Estimates, from a fitted model

Pt2Br2O? ML-estimated shear modulus is 17.6 GPa.